formula & space group & case & functional & remark & result \\
\hline
BiHfZr3Te3 & #187 & Te–Zr antisite pair, charge: 0 & ML-r²SCAN+rVV10 & - & antisite pair formation energy (nearby sites) 4.01 eV \\
Li2O & Pnma & Ni on O's site & ML-hybrid DFT (HSE06) & further charges may be stable & (0/−) charge transition level above the VBM 4.17 eV \\
junction between barium stannate and lanthanum indate on a (001) LaAlO3 substrate & - & - & an ML model of a dielectric-dependent hybrid + spin-orbit coupling & this method failed a lab check & barrier height for holes going from the first layer to the second layer -0.89 eV \\
YCo3O6 & #15 & - & ML-DFT (r2SCAN) & - & electronic contribution to the dielectric constant from r2SCAN 6.52 \\
Hg2CuNbS4 & #70 & - & ML-r²SCAN+rVV10 & - & effective mass of electrons 0.69 m_e \\
Ta2VF12 & #2 & (010)-oriented surface, from the bulk band edges & ML-hybrid DFT (HSE06) & - & VBM depth below vacuum 6.40 eV \\
Mg5Ga2SiGeW & #160 & - & ML-DFT (r2SCAN) & - & E_form -0.05 eV atom⁻¹ \\
stack of two Ta monolayers & - & - & ML-r²SCAN+rVV10 & this method failed a lab check & W_sep 0.399 J m-2 \\
bismuth (01-12) [R-3m]/Mg2PI (10-14) [R-3m] interface, fit 2 & - & - & ML-r²SCAN+rVV10 & this method failed a lab check & ideal work of separation 0.41 J m-2 \\
KRb6NaCu4P4 & #1 & evaluated at temperature T = 300 K & ML-r²SCAN+rVV10 & - & phonon thermal conductivity of the isotopically pure crystal 0.61 W m⁻¹ K⁻¹ \\
lanthanum dysprosium oxide (LaDyO3) & #156 & - & ML-DFT (r2SCAN) & - & modulus of rigidity (G) 50 GPa \\
lanthanum niobium oxide glass (Nb/(La+Nb) = 0.45) & - & - & ML-DFT (r2SCAN) & a learned potential made the glass & static dielectric constant 22.8 \\